Estimates, from a fitted model

For each compound: ML-estimated elastic constant C44 [GPa]; ML-estimated heat of formation [eV/atom]; ML-estimated volume per atom V₀ [Å³/atom]
CuH2 (P42/mnm, #136) = 31.1 0.13 7.52
Mo3Sb4.11Te2.89 = 69 -0.20 23.1
AlSn2 = 23.4 -0.05 23.8
VSiMo = 137 -0.52 13.74
Ti0.46Al1.54 = 93 -0.38 15.87
Ti3GeO8 = 72 -2.93 10.58
Nb0.55Sr0.45Ni2 = 63 -0.20 14.82
Li2HoPIrO7 = 46.5 -2.47 11.12